CoNi3Cu2 (P6/mmm); ML-r2SCAN; minimum Drude plasma frequency over polarization directions 5.41 eV
La2Pt4NiAl3 (P-4m2); ML-r2SCAN; minimum Drude plasma frequency over polarization directions 2.62 eV
Ti4GeC2Bi (P-6m2); ML-r2SCAN; minimum Drude plasma frequency over polarization directions 2.62 eV
Mg2Co (I4/mmm); ML-r2SCAN; minimum Drude plasma frequency over polarization directions 3.75 eV
Zr2Co5In (Pbam); ML-r2SCAN; minimum Drude plasma frequency over polarization directions 1.90 eV
Sc3FeRh4 (P4/mmm); ML-r2SCAN; minimum Drude plasma frequency over polarization directions 3.13 eV
La5Ge9C (P3m1); ML-r2SCAN; minimum Drude plasma frequency over polarization directions 1.84 eV
Zr2Pd9Cd (P4/mmm); ML-r2SCAN; minimum Drude plasma frequency over polarization directions 2.71 eV
ZrHf3N (Cmcm); ML-r2SCAN; minimum Drude plasma frequency over polarization directions 2.27 eV
Sr3Th2Mg3Al3Sn11 (P3m1); ML-r2SCAN; minimum Drude plasma frequency over polarization directions 0.92 eV
La3YRh6Pd2 (R-3m); ML-r2SCAN; minimum Drude plasma frequency over polarization directions 2.65 eV
Sc2Pt5Al (Pbam); ML-r2SCAN; minimum Drude plasma frequency over polarization directions 2.60 eV
Ba2IrZn5 (Cmcm); ML-r2SCAN; minimum Drude plasma frequency over polarization directions 2.13 eV
Cu4AuAl (C2/m); ML-r2SCAN; minimum Drude plasma frequency over polarization directions 7.58 eV
Nb5GaC2 (Immm); ML-r2SCAN; minimum Drude plasma frequency over polarization directions 2.81 eV
YZn2Sn2 (Cmcm); ML-r2SCAN; minimum Drude plasma frequency over polarization directions 3.35 eV
Ca2La2Sn2BiN (R-3m); ML-r2SCAN; minimum Drude plasma frequency over polarization directions 1.14 eV
Pt2Ni3Mg (P6_3/mmc); ML-r2SCAN; minimum Drude plasma frequency over polarization directions 3.93 eV
Ga2Zn5 (R-3m); ML-r2SCAN; minimum Drude plasma frequency over polarization directions 8.91 eV
B2Rh5Ir (Cm); ML-r2SCAN; minimum Drude plasma frequency over polarization directions 3.77 eV
La2Mg3ZnGe4 (P-4m2); ML-r2SCAN; minimum Drude plasma frequency over polarization directions 1.30 eV
Li2ZnSn27Au18 (Im-3m); ML-r2SCAN; minimum Drude plasma frequency over polarization directions 3.67 eV
La3PtAl3Sn2 (P-62m); ML-r2SCAN; minimum Drude plasma frequency over polarization directions 2.52 eV
PtIn2 (Fddd); ML-r2SCAN; minimum Drude plasma frequency over polarization directions 5.31 eV
Y2RhPtSi4 (Amm2); ML-r2SCAN; minimum Drude plasma frequency over polarization directions 3.13 eV
YGa2Ge2 (P-3m1); ML-r2SCAN; minimum Drude plasma frequency over polarization directions 2.93 eV
CrCo2Zn (Fm-3m); ML-r2SCAN; minimum Drude plasma frequency over polarization directions 2.36 eV
Ge3Cu4Pt2 (C2/m); ML-r2SCAN; minimum Drude plasma frequency over polarization directions 4.66 eV
Ru4GaSb (P4/mmm); ML-r2SCAN; minimum Drude plasma frequency over polarization directions 2.81 eV
Ta2Ge2C (Amm2); ML-r2SCAN; minimum Drude plasma frequency over polarization directions 2.85 eV
BaNi6As2 (P4/mmm); ML-r2SCAN; minimum Drude plasma frequency over polarization directions 2.17 eV
Ba3Zn3Ir2 (Cmcm); ML-r2SCAN; minimum Drude plasma frequency over polarization directions 1.91 eV